Machine-learning estimates, not calculations

crystal; case; theory; migration barrier [eV]
4H-SiC; Cu–vacancy pair moving on the Si sublattice, q=-1; ML-r²SCAN; 4